ML estimates for known or invented materials (not simulated directly).

Calculations on a neutral S monovacancy in Cs₃Rb₂Ga₅Te₅S₅ [#4] (in the sulfur-rich limit) with ML-r²SCAN+rVV10 yield a formation enthalpy of 2.36 eV.